Approximate values from a learned model

Compound; Space group; Method; Interconnect figure of merit ρλ [×10⁻¹⁶ Ω m²]
Ce2Mn2Ni5Pt12Si3; Pmmm; ML-DFT (r2SCAN); 23.6
Ag4Mn5Ta; P4/mmm; ML-DFT (r2SCAN); 18.2